crystal & symmetry & method & cohesive energy [eV atom⁻¹] \\
\hline
Mn$_2$Tm$_4$Ca$_3$ & C2/m & ML-r2SCAN & 3.3 \\
Hf$_2$SiN & R3m & ML-r2SCAN & 6.8 \\
Ca$_2$NaCs$_3$As$_3$F$_3$ & Fmm2 & ML-r2SCAN+rVV10 & 3.7 \\
MnTi4Ga & P-1 & ML-r2SCAN & 4.3 \\
In$_2$SiF$_6$ & Fm$\bar{3}$m & ML-r2SCAN+rVV10 & 4.5 \\
Hg$_2$AlSc$_6$Se$_3$ & C2/m & ML-r2SCAN & 4.1 \\
LaPaSe$_4$ & P4/mmm & ML-r2SCAN+rVV10 & 5.5 \\
GaLaGe$_3$ & P2$_1$/m & ML-r2SCAN & 4.1 \\
Bi$_2$K$_4$Se & C2/m & ML-r2SCAN+rVV10 & 2.4 \\
Cr$_4$N$_5$ & P$\bar{6}$m2 & ML-r2SCAN & 4.8 \\
BaAuGeTe3 & P21/m & ML-r2SCAN & 3.4 \\
Pd$_9$MnV$_2$ & P4/mmm & ML-r2SCAN & 4.4 \\
Mg$_3$SrSb$_3$ & P6$_3$/mmc & ML-r2SCAN & 2.8 \\
PtCa$_4$I$_4$ & C2/m & ML-r2SCAN+rVV10 & 3.8 \\
OsAl15Ge8 & P3m1 & ML-r2SCAN & 3.9 \\
C$_6$H$_5$N$_3$OSe & P2$_1$ & ML-r2SCAN+rVV10 & 4.9 \\